Source of all values: a machine-learned model estimating the named method's output, not calculations or measurements. Some random noise has been added.

Note that the surrogate HSE06 binding energy (cost of moving the two defects far apart, all species neutral) for a single Mn adatom and an added Ru atom on top of the layer in adjacent positions in the monolayer MoSe2 lattice is 2.3 eV.
For the N_O substitutional defect with Nb occupying one Ti site as its nearest neighbour in tetragonal SrTiO3, surrogate HSE06 gives the binding energy (neutral pair relative to its separate neutral parts, positive if bound) as 2.7 eV.
Going by surrogate HSE06, the binding energy (separated minus paired, all defects neutral) for a single N atom replacing O and the Fe-on-Mg substitution in adjacent positions in the MgO (Fm-3m) lattice should be 4.2 eV.
With exchange and correlation described by surrogate HSE06, the binding energy (energy released when two neutral defects form a neutral pair) for one Mo atom in place of a host Ga atom next to substitutional Nb on the Ga site in GaSb is about 0.2 eV.
For the defect-pair binding energy (all species neutral, positive for attraction) for F at an interstitial site directly beside interstitial W in AlAs, the surrogate HSE06 value is 1.5 eV.
Entry for the W interstitial next to the Co_i defect in GaAs (F-43m): surrogate HSE06 association energy (energy released on pairing, with all species neutral) = 1.48 eV.
The surrogate HSE06 number for the defect-pair binding energy (all species neutral, positive for attraction) of a pair of adjacent defects in InP (F-43m) comprising C at a site normally held by P and O at a site normally held by P is 1.3 eV.
Here the pair binding strength (energy by which the neutral pair lies below its separate neutral constituents) for a defect pair in orthorhombic Si2N2O with Be occupying one Si site next to an extra B atom between lattice sites is given by surrogate HSE06 as about 7.4 eV.
Surrogate HSE06 puts the binding energy (cost of moving the two defects far apart, all species neutral) for the Zr_Ga substitutional defect as a nearest neighbour of a single Au atom replacing Ga in zinc-blende GaAs at about 1.67 eV.
Surrogate HSE06 neutral-state binding energy for Mo at a site normally held by C and Sr on a host lattice site on neighbouring sites in diamond: 3.0 eV.
According to surrogate HSE06, the binding energy for Al2O3 (R-3c) containing Si substituting for O and Sb substituting for Al as nearest neighbours (remark: all defects neutral) equals about 5.0 eV.
When a pair of adjacent defects in wurtzite AlN comprising the Mo-on-Al substitution and substitutional O on the N site is treated with surrogate HSE06, the pair dissociation energy (energy needed to split the neutral pair into isolated neutral defects) is about 0.42 eV.
Modelling Na substituting for Zr immediately neighbouring the Be_Si substitutional defect in ZrSiO4 (remark: all defects neutral) with surrogate HSE06, one finds that the defect-pair binding energy is about 1.29 eV.
Note on a single Hf interstitial next to interstitial Ni in rock-salt MgO: pair binding energy (energy of the isolated neutral defects minus that of the neutral pair) with surrogate HSE06 is 2.2 eV.
[surrogate HSE06] The pair binding strength (energy by which the neutral pair lies below its separate neutral constituents) for a complex of N on the Se sublattice and substitutional Bi on the W site at nearest-neighbour separation in monolayer WSe2 is about 1.3 eV.
If you need the neutral-pair binding energy (positive when the pair is more stable than its separate neutral parts) for 3C-SiC containing one N atom in place of a host C atom and the Be_Si substitutional defect as nearest neighbours, surrogate HSE06 gives 3.12 eV.
The entry for the Pd interstitial directly beside one Zr atom in place of a host Zn atom in wurtzite ZnO records the surrogate HSE06 pair binding energy (neutral charge states, negative if unbound) as 1.3 eV.
